Learned estimates of DFT results for real and hypothetical materials:

| Crystal | Space group | Case | Method | Remark | Transition level above valence band (0/-1) [eV] |
|---|---|---|---|---|---|
| SnSr2S4 | Ama2 | substitutional zinc on the tin site | ML-r2SCAN+rVV10 with HSE06 band edges | further charges may be stable | 1.31 |
| PtZnF6 | P-31c | missing zinc atom | ML-r2SCAN with HSE06 band edges | further charges may be stable | 1.22 |